Estimated by a model fitted to DFT

Calculations on 4H silicon carbide (11-20) with a tetragonal dihafnium silicide (101) overlayer with ML-r2SCAN+rVV10 (remark: this method failed a lab check: work of separation) yield a work of separation (WoS) of 3.32 J/m².
Calculations on Cr(110) on Y2Si2O7(111) (thortveitite structure) with ML-r2SCAN+rVV10 (remark: this method failed a lab check: a work of adhesion's change between two substrates) yield an interfacial cleavage energy of 1.58 J/m².
With ML-r2SCAN+rVV10, we obtain for fcc silver(111) with a hexagonal zirconium(0001) overlayer a work of separation (WoS) of 2.82 J/m².
Calculations on tetragonal titanium aluminide (110) with a tetragonal CoGa3(100) overlayer with ML-r2SCAN+rVV10 yield a work of separation (WoS) of 3.18 J/m².
Calculations on trigonal praseodymium oxyselenide (0001) with a Mn5Si3-type Y5Si3(0001) overlayer with ML-r2SCAN+rVV10 (remark: this method failed a lab check: work of separation) yield a work of separation (WoS) of 1.58 J/m².
Calculations on cubic barium oxide (100) with a cubic cadmium fluoride (110) overlayer with ML-r2SCAN+rVV10 yield a work of separation (WoS) of 0.92 J/m².
With ML-r2SCAN+rVV10, we obtain for Pm-3m VRh3(100) on R-3m NaN3(01-12) (remark: this method failed a lab check: work of separation) a work of separation (WoS) of 0.89 J/m².
With ML-r2SCAN+rVV10, we obtain for L12 CuAu3(111) with a cubic lanthanum monosulfide (100) overlayer a work of separation (WoS) of 1.94 J/m².
Calculations on I-42d AgInTe2(110) on P42/mnm ZnF2(100) with ML-r2SCAN+rVV10 yield a work of separation (WoS) of 0.48 J/m².
With ML-r2SCAN+rVV10, we obtain for orthorhombic barium bromide (001) with a rhombohedral MgB9N(0001) overlayer a work of separation (WoS) of 0.53 J/m².
Calculations on hexagonal cadmium selenide (10-10) with a tetragonal calcium molybdate (112) overlayer with ML-r2SCAN+rVV10 yield a work of separation (WoS) of 0.62 J/m².
With ML-r2SCAN+rVV10, we obtain for a cerium(001)/MnP-type nickel monosilicide (111) stack (remark: this method has passed no lab check, and failed one on pairs that react) an interfacial cleavage energy of 3.24 J/m².
With ML-r2SCAN+rVV10, we obtain for trigonal actinium oxide (01-11) with a hexagonal strontium(0001) overlayer (remark: this method failed a lab check: work of separation) a work of separation (WoS) of 0.77 J/m².
Calculations on Pm-3m FeNi3(110) on Pnma Sr3GeO(100) with ML-r2SCAN+rVV10 (remark: this method failed a lab check: work of separation) yield a work of separation (WoS) of 1.57 J/m².
Calculations on Pm-3m SrMg(100) on F-43m ScPtSb(100) with ML-r2SCAN+rVV10 (remark: this method failed a lab check: work of separation) yield a work of separation (WoS) of 1.74 J/m².
With ML-r2SCAN+rVV10, we obtain for tetragonal boron arsenate (100) with a bcc tantalum(100) overlayer (remark: this method failed a lab check: work of separation) a work of separation (WoS) of 3.54 J/m².
Calculations on rosiaite-type lead metaantimonate (10-12) with a monoclinic Pd7Se2(001) overlayer with ML-r2SCAN+rVV10 (remark: this method failed a lab check: work of separation) yield a work of separation (WoS) of 1.19 J/m².
With ML-r2SCAN+rVV10, we obtain for rhombohedral RbLuSe2(0001) with an orthorhombic Y4C5(100) overlayer (remark: this method failed a lab check: work of separation) a work of separation (WoS) of 0.24 J/m².
With ML-r2SCAN+rVV10, we obtain for cubic barium telluride (100) with a β′-TaRu(101) overlayer (remark: this method failed a lab check: work of separation) a work of separation (WoS) of 1.1 J/m².
Calculations on Pm-3m TbMg(111) on Fd-3m Ge(111) with ML-r2SCAN+rVV10 (remark: this method failed a lab check: work of separation) yield a work of separation (WoS) of 2.52 J/m².
Calculations on trigonal Co2AlSi2(11-20) with a B27-TiB(001) overlayer with ML-r2SCAN+rVV10 yield a work of separation (WoS) of 3.61 J/m².
With ML-r2SCAN+rVV10, we obtain for tetragonal CZTSe(100) with a tetragonal dimolybdenum boride (001) overlayer (remark: this method failed a lab check: work of separation) a work of separation (WoS) of 2.95 J/m².
With ML-r2SCAN+rVV10, we obtain for cubic SiC2N4(110) with a cubic SrTl(110) overlayer (remark: this method failed a lab check: work of separation) a work of separation (WoS) of 0.81 J/m².
With ML-r2SCAN+rVV10, we obtain for P-6m2 MoC(10-11) on P6/mmm TaB2(10-11) a work of separation (WoS) of 3.28 J/m².
With ML-r2SCAN+rVV10, we obtain for cubic nickel monoaluminide (110) with a bcc tungsten(100) overlayer a work of separation (WoS) of 4.25 J/m².
Calculations on cubic silver oxide (110) with a cubic V3Sb(110) overlayer with ML-r2SCAN+rVV10 (remark: this method failed a lab check: work of separation) yield a work of separation (WoS) of 5.13 J/m².
With ML-r2SCAN+rVV10, we obtain for monoclinic yttrium orthosilicate (10-1) with a hexagonal tungsten carbide (10-10) overlayer (remark: this method failed a lab check: work of separation) a work of separation (WoS) of 0.91 J/m².
With ML-r2SCAN+rVV10, we obtain for tetragonal Nb4O5(100) with a L10 NbIr(101) overlayer a work of separation (WoS) of 4.17 J/m².
With ML-r2SCAN+rVV10, we obtain for bcc tantalum(111) with a tetragonal yttrium tetraboride (100) overlayer a work of separation (WoS) of 3.34 J/m².
Calculations on β-Ta2N(0001) with a trigonal V6C5(0001) overlayer with ML-r2SCAN+rVV10 yield a work of separation (WoS) of 7.1 J/m².
With ML-r2SCAN+rVV10, we obtain for fcc palladium(111) with a rock-salt lanthanum bismuthide (100) overlayer a work of separation (WoS) of 2.62 J/m².
With ML-r2SCAN+rVV10, we obtain for bcc potassium(100) with a tetragonal yttrium disilicide (001) overlayer a work of separation (WoS) of 1.11 J/m².